Calculated results with some random noise added

Q: What does approximate HSE06 give for the Mn_{Ga}–Si_{Ga} complex in wurtzite gallium mononitride?
A: The binding energy for neutral pair from neutral constituents (> 0 is attractive) is 1.48 eV.